Estimated by a model fitted to DFT

Within surrogate HSE06, the nearest-neighbour configuration of the Lu-on-Mg substitution and a single P atom replacing O in MgO [Fm-3m] is found to have a binding energy (positive if they attract) (Fermi level at the conduction band's bottom) of 0.65 eV.
I_O–V_O pair in the +3 charge state in Al2O3 (θ-phase) was studied in ML-r2SCAN, where its activation energy for migration equals 2.74 eV.